Approximate values from a learned model for materials that may not exist (not first-principles results):

ML-r2SCAN run on Mg2ThTe4 (Pnma) finished: electron–LO-phonon coupling constant α_e = 1.24
ML-r²SCAN+rVV10 and r²SCAN run on Cs4Li2GdHoCl12 (Fm-3m) finished: electron–LO-phonon coupling constant α_e = 18.5
ML-r²SCAN+rVV10 and r²SCAN run on NaLaSeS (R3m) finished: electron–LO-phonon coupling constant α_e = 2.12
ML-r²SCAN+rVV10 and r²SCAN run on P2SeTe2 (P21/c) finished: electron–LO-phonon coupling constant α_e = 0.259
ML-r2SCAN run on Al31WO48 (R3) finished: electron–LO-phonon coupling constant α_e = 2.42
ML-r2SCAN run on CdSc2Se4 (Fd-3m) finished: electron–LO-phonon coupling constant α_e = 0.72
ML-r2SCAN run on Pr3WO6(BiO3) (P6_3) finished: electron–LO-phonon coupling constant α_e = 4.5
ML-r²SCAN+rVV10 and r²SCAN run on RbBiTe2 (R-3m) finished: electron–LO-phonon coupling constant α_e = 0.96